ML-HSE06 gives Sr₃Sc₂AmO₉ (P-3m1) an estimated bandgap of 1.87 eV. ML-r2SCAN gives the (010) surface of Ba8ScIn2 (C2/m) a WF of 2.38 eV. ML-r2SCAN predicts that Si₁₉.₅Y₁₀.₄Al₇.₂Ti₂.₈O₃₈.₅N₂₁.₆ glass (remark: a learned potential made the glass) has a formation energy of -2.49 eV/atom. ML-r2SCAN predicts that a Cs₂ThTe₃O₁₂(01-12) slab (R-3m) has an ionization potential (IP) of 5.76 eV. ML-HSE06+SOC gives the AlₓGa₁₋ₓN (x = 0.125)/InₓAl₁₋ₓN (x = 0.0625) interface on a (10−10) GaN substrate (remark: this method failed a lab check) a band offset VBM(Al₀.₁₂₅Ga₀.₈₇₅N) − VBM(In₀.₀₆₂₅Al₀.₉₃₇₅N) of 0.47 eV. ML-r2SCAN+rVV10 predicts that Y₆ScMoN₉ (C2/m) has an estimated bandgap of 0.59 eV. ML-r2SCAN predicts that Sc₃Zn₃Ge₂SbPb₃ (Pmmm) has an estimated bandgap of 0.00 eV. ML-r2SCAN+rVV10 predicts that Bi₂SbSe₅ (P2/m) has a formation energy from the elements of -0.31 eV/atom. ML-r2SCAN predicts that Ni₆Ru₇Al₁₂S (P-4m2) has an estimated bandgap of 0.00 eV. ML-r2SCAN gives Pt₈Mg₂In (C2/m) a formation energy from the elements of -0.52 eV/atom. ML-r2SCAN+rVV10 predicts that Sc6ZnGaCu4 (P2/m) has a K_0 of 95 GPa. an ML model of the study of adsorption in HSE06 (starting from r2SCAN's structures) predicts that an In₆Au₂C₈Br₃(101) slab (P-1) has a S adsorption energy (HSE06) of -0.28 eV. ML-r2SCAN+U on a learned potential's paths gives migration of the Ba vacancy in Ba₆Nb₅AsO₁₇ (Amm2) (ion charge: 2, path: the easiest) a diffusion barrier of 2.67 eV. an ML model of a learned potential gives Se-As-S-Mg glass (31 at.% As, 21 at.% S and 12 at.% Mg, balance Se) a mass density of 3.71 g/cm3. ML-r2SCAN+rVV10 with HSE06 band edges gives the ZrTe₂–ML SnS₂ interface (remark: this method failed a lab check) an electron Schottky barrier of 0.28 eV. ML-r2SCAN gives AlFeAg₆RhAu₂ (C2/m) a Drude plasma energy ħΩ_p of 4.47 eV.